Estimates from a network trained on simulations for real and hypothetical materials (not simulated directly):

* crystalline Mo3Ru on amorphous Al2O3: ML-DFT-r2SCAN (remark: a learned potential made the glass) unrelaxed W_sep 2.3 J m-2